Machine-learning estimates, not calculations

| Compound | Space group | Case | Functional | Remark | Result |
|---|---|---|---|---|---|
| monoclinic HfO2 | P21/c | K_Hf-Sr_Hf pair | estimated HSE06 | shallow levels aren't counted | ε(-3/-5) measured down from the conduction band edge 3.11 eV |
| α-Al2O3 | - | empty Al lattice site adjacent to Nb substituting for Al | ML-predicted HSE06 | shallow levels aren't counted | depth of the +2/+1 level below the CBM 7.46 eV |
| B1 MgO | - | C_i defect next to substitutional Ge on the Mg site | ML-HSE06 | shallow levels aren't counted | E_C − ε(-1/-2) 1.25 eV |
| monoclinic Ga2O3 | - | Cr_i-Li_i complex | ML-HSE06 | shallow levels aren't counted | E_C − ε(+2/+1) 0.87 eV |
| HfZrO4 | Pc | W atom occupying a Hf site paired with interstitial Mn, an ordered alloy | ML-estimated HSE06 | shallow levels aren't counted | transition level below conduction band (-4/-5) 0.1 eV |
| rutile GeO2 | P42/mnm | Sb substituting for Ge in the first coordination shell of one Cu atom in an interstitial position | surrogate HSE06 | shallow levels aren't counted | +3/+2 level below the conduction band minimum 2.44 eV |
| bixbyite Y2O3 | - | nearest-neighbour configuration of the V_O defect and Se occupying one O site | ML-HSE06 | shallow levels aren't counted | CBM-referenced depth of ε(+4/+2) 4.86 eV |
| 4H-SiC | - | nearest-neighbour pair of an extra Li atom between lattice sites and Pd substituting for C | ML-estimated HSE06 | shallow levels aren't counted | E_C − ε(+2/+1) 2.43 eV |
| anatase TiO2 | I41/amd | C on O's site next to Cl on O's site | ML-predicted HSE06 | shallow levels aren't counted | distance of the +7/+5 level below the conduction band 1.28 eV |
| monoclinic ZrO2 | - | complex of Sr substituting for Zr and a Co_i interstitial | ML-estimated HSE06 | shallow levels aren't counted | -2/-3 level below the conduction band minimum 0.08 eV |
| tetragonal SrTiO3 | I4/mcm | As_Sr-V_Sr complex | surrogate HSE06 | shallow levels aren't counted | CBM-referenced depth of ε(-1/-3) 0.52 eV |